Estimated by a model fitted to DFT

Calculations on I4/mmm MoSi2(101) on Cmcm HfSi2(010) with estimated r2SCAN+rVV10 yield a work of separation of 3.22 J/m². With estimated r2SCAN+rVV10, we obtain for Fd-3m SrPd2(110) on P63mc ZnO(11-20) (remark: this method failed a lab check: work of separation) a work of separation of 1.72 J/m². Calculations on cubic AuZn(110)/cubic BP(100) with estimated r2SCAN+rVV10 (remark: this method failed a lab check: work of separation) yield a work of separation of 2.07 J/m². With estimated r2SCAN+rVV10, we obtain for cubic NbO(100)/orthorhombic CaH$_2$(001) (remark: this method failed a lab check: work of separation) a work of separation of 1.59 J/m². With estimated r2SCAN+rVV10, we obtain for hexagonal NbN(10-10)/tetragonal SrS$_2$(112) (remark: this method failed a lab check: work of separation) a work of separation of 0.89 J/m². With estimated r2SCAN+rVV10, we obtain for tetragonal MoSi$_2$(001)/cubic GaAs(110) (remark: this method failed a lab check: work of separation) a work of separation of 1.25 J/m². Calculations on tetragonal Ir$_3$Si(110)/orthorhombic TiP$_2$S$_6$(100) with estimated r2SCAN+rVV10 (remark: this method failed a lab check: work of separation) yield a work of separation of 1.93 J/m². Calculations on tetragonal Ti$_4$O$_5$(001)/orthorhombic InBr(010) with estimated r2SCAN+rVV10 (remark: this method failed a lab check: work of separation) yield a work of separation of 0.7 J/m². With estimated r2SCAN+rVV10, we obtain for tetragonal V$_3$B$_2$(201)/cubic BaSnO$_3$(110) (remark: this method failed a lab check: work of separation) a work of separation of 3.51 J/m². With estimated r2SCAN+rVV10, we obtain for hexagonal WB$_2$(0001)/cubic Laves phase YPt$_2$(110) a work of separation of 4.38 J/m². Calculations on R-3m Bi(01-12) on Cmcm CrB(111) with estimated r2SCAN+rVV10 yield a work of separation of 1.8 J/m². Calculations on Pm-3m TmMg(110) on Cmcm ScGe(010) with estimated r2SCAN+rVV10 yield a work of separation of 1.87 J/m². Calculations on bcc Cr(100)/tetragonal AgInSe$_2$(110) with estimated r2SCAN+rVV10 (remark: this method failed a lab check: work of separation) yield a work of separation of 1.81 J/m². With estimated r2SCAN+rVV10, we obtain for Fm-3m KF(100) on Pnma Sb2Se3(100) a work of separation of 0.18 J/m². Calculations on tetragonal Ti$_3$Ge(101)/chalcopyrite MgGeP$_2$(100) with estimated r2SCAN+rVV10 (remark: this method failed a lab check: work of separation) yield a work of separation of 3.05 J/m². With estimated r2SCAN+rVV10, we obtain for Fm-3m Ag(111) on P41212 TeO2(110) (remark: this method failed a lab check: work of separation) a work of separation of 0.58 J/m². Calculations on A15 Nb$_3$Au(110)/orthorhombic Pt$_3$Ge$_2$(100) with estimated r2SCAN+rVV10 yield a work of separation of 4.5 J/m². With estimated r2SCAN+rVV10, we obtain for cubic TaC(100)/NaTl-type LiGa(111) a work of separation of 1.32 J/m². With estimated r2SCAN+rVV10, we obtain for a Rh(001) coating on rock salt-structured VN(110) (remark: this method has passed no lab check, and failed one on pairs that react) a work of separation of 4.1 J/m². Calculations on P6/mmm YSi2(11-20) on P6/mmm TiB2(0001) with estimated r2SCAN+rVV10 yield a work of separation of 3.56 J/m². With estimated r2SCAN+rVV10, we obtain for tetragonal Fe$_2$B(001)/orthorhombic Ru$_5$Si$_3$(010) a work of separation of 4.28 J/m². Calculations on Pnma SnS(100) on R-3m YOF(0001) with estimated r2SCAN+rVV10 yield a work of separation of 0.33 J/m². Calculations on P-6m2 TaN(11-20) on Amm2 BaTiO3(100) with estimated r2SCAN+rVV10 (remark: this method failed a lab check: work of separation) yield a work of separation of 3.09 J/m². Calculations on L10 NbIr(110)/hexagonal BaAg$_5$(10-10) with estimated r2SCAN+rVV10 yield a work of separation of 2.53 J/m². With estimated r2SCAN+rVV10, we obtain for Fm-3m PtSn2(111) on Fm-3m Au(100) a work of separation of 1.77 J/m². With estimated r2SCAN+rVV10, we obtain for Fm-3m CaS(100) on R-3m MgB9N(0001) a work of separation of 0.62 J/m². With estimated r2SCAN+rVV10, we obtain for fcc Pt(110)/perovskite LaRhO$_3$(001) (remark: this method failed a lab check: work of separation) a work of separation of 2.66 J/m². Calculations on a Na(110) coating on spinel-structured ZnAl$_2$O$_4$(001) with estimated r2SCAN+rVV10 (remark: this method failed a lab check: a work of adhesion's change between two substrates) yield a work of separation of 1.14 J/m². Calculations on CsCl-type TbZn(110)/cubic ZrRh$_3$(110) with estimated r2SCAN+rVV10 yield a work of separation of 4 J/m². Calculations on P41212 Ti5Si4(101) on R-3m CuCrO2(1-102) with estimated r2SCAN+rVV10 (remark: this method failed a lab check: work of separation) yield a work of separation of 2.15 J/m². With estimated r2SCAN+rVV10, we obtain for monoclinic TaSe$_3$(10-2)/tetragonal WB(001) a work of separation of 1.23 J/m². With estimated r2SCAN+rVV10, we obtain for tetragonal TaP(001)/cubic GeTe(100) (remark: this method failed a lab check: work of separation) a work of separation of 3.31 J/m².